Estimates, from a fitted model

Product: Nd2Ge1.8Si0.2O7
ML-estimated heat conductivity: 5.4 W/m·K